compound  symmetry  functional  elastic modulus [GPa]
tetragonal LuSc16In15O48  I-4  ML-DFT-r2SCAN  182
tetragonal Tl2RbO6  P4_2/mnm  ML-DFT-r2SCAN  63